{"formula": "Mg10Zn3In3", "sg": "P-62m", "case": "(10-10) surface", "xc": "ML-RPBE", "ΔE_N (RPBE) [eV]": -0.2}
{"formula": "silver nickel cerium oxide (Ag4NiCe4O12)", "sg": "C2/m, No. 12", "case": "(010) facet", "xc": "ML-r²SCAN", "r2SCAN-calculated hydrogen adsorption energy ΔE_H [eV]": -1.7}
{"formula": "Ni(0001) surface", "sg": "P63/mmc, No. 194", "xc": "ML-BEEF-vdW, on RPBE's structures", "E_ads(H) from BEEF-vdW [eV]": -0.4}
{"formula": "yttrium sulfide (Y2S5)", "sg": "C2/c, No. 15", "case": "(20-1) facet", "xc": "ML-RPBE", "RPBE E_ad(CH3) [eV]": 1.2}
{"formula": "CuSbSe(100) surface", "sg": "C2/m, No. 12", "xc": "an ML model of the study of adsorption in HSE06 (starting from r2SCAN+rVV10's structures)", "hybrid-DFT (HSE06) adsorption energy for *Cl [eV]": 0.0}
{"formula": "scandium aluminum silicide (Sc2AlSi3)", "sg": "Amm2, No. 38", "case": "(001) facet", "xc": "ML-r²SCAN", "r2SCAN-calculated hydrogen adsorption energy ΔE_H [eV]": -0.1}
{"formula": "titanium arsenide (TiAs)", "sg": "P63/mmc, No. 194", "case": "(10-10) facet", "xc": "an ML model of the study of adsorption in HSE06 (starting from r2SCAN's structures)", "hybrid-DFT (HSE06) adsorption energy for *N [eV]": -0.6}
{"formula": "palladium selenide (Pd5Se2)", "sg": "C2/m, No. 12", "case": "(20-1) facet", "xc": "ML-r²SCAN", "r2SCAN-calculated hydrogen adsorption energy ΔE_H [eV]": -0.3}
{"formula": "Ir2Pd9Be7 intermetallic", "sg": "Cmmm, No. 65", "case": "(010) facet", "xc": "an ML model of the study of adsorption in HSE06+D4 (starting from r2SCAN's structures)", "adsorption energy ΔE_O calculated with HSE06+D4 [eV]": 0.8}
{"formula": "Zn5Sb2Te2(100) surface", "sg": "Cmce, No. 64", "xc": "ML-RPBE", "RPBE E_ad(OH) [eV]": 0.4}
{"formula": "Tb2Ni3Ga intermetallic", "sg": "R-3m, No. 166", "case": "(0001) facet", "xc": "ML-RPBE", "ΔE_N (RPBE) [eV]": -1.1}
{"formula": "PdIr2 intermetallic", "sg": "P-3m1, No. 164", "case": "(0001) facet", "xc": "an ML model of the study of adsorption in HSE06+D4 (starting from r2SCAN's structures)", "energy of adsorption of CO from the D4-corrected HSE06 hybrid functional [eV]": -1.9}
{"formula": "cadmium beryllium sulfide (CdBeS2)", "sg": "P-4m2, No. 115", "case": "(201) facet", "xc": "an ML model of the study of adsorption in HSE06 (starting from r2SCAN's structures)", "E_ads of CO (HSE06) [eV]": -0.4}
{"formula": "titanium antimonide (Ti8Sb)", "sg": "I4/mmm, No. 139", "case": "(001) facet", "xc": "ML-BEEF-vdW, on RPBE's structures", "BEEF-vdW adsorption energy of CO [eV]": -3.6}
{"formula": "BaAuGa11", "sg": "C2/m", "case": "(80-1) surface", "xc": "ML-RPBE", "RPBE E_ad(CH3) [eV]": 0.9}
{"formula": "Ge2TaNbS4", "sg": "P-6m2", "case": "(0001) surface", "xc": "ML-r²SCAN", "r2SCAN-calculated oxygen adsorption energy ΔE_O [eV]": 0.6}
{"formula": "strontium hafnium oxide (Sr2HfO4)", "sg": "Pbam, No. 55", "case": "(010) facet", "xc": "an ML model of the study of adsorption in HSE06+D4 (starting from r2SCAN's structures)", "adsorption energy ΔE_F calculated with HSE06+D4 [eV]": 0.2}
{"formula": "Ti2MoZr intermetallic", "sg": "P4/mmm, No. 123", "case": "(102) facet", "xc": "ML-r²SCAN", "r2SCAN-calculated oxygen adsorption energy ΔE_O [eV]": -3.3}
{"formula": "DyTaN2", "sg": "R-3m", "case": "(11-23) surface", "xc": "ML-r²SCAN", "r2SCAN E_ad(OH) [eV]": -2.4}
{"formula": "lithium yttrium zinc phosphide (Li4YZnP3)", "sg": "R3m, No. 160", "case": "(10-17) facet", "xc": "ML-r²SCAN", "r2SCAN E_ad(CO) [eV]": -0.6}
{"formula": "Rh6Si2As(11-21) surface", "sg": "P-62m, No. 189", "xc": "an ML model of the study of adsorption in HSE06 (starting from r2SCAN's structures)", "hybrid-DFT (HSE06) adsorption energy for *Cl [eV]": -1.2}
{"formula": "Zr2ZnAl intermetallic", "sg": "Cmmm, No. 65", "case": "(010) facet", "xc": "ML-RPBE", "ΔE_N (RPBE) [eV]": -1.8}
{"formula": "Ni2Rh2Ir intermetallic", "sg": "R-3m, No. 166", "case": "(10-11) facet", "xc": "ML-RPBE", "RPBE E_ad(OH) [eV]": 0.1}
{"formula": "BaW6O12", "sg": "R-3", "case": "(10-11) surface", "xc": "ML-RPBE", "ΔE_H (RPBE) [eV]": 0.4}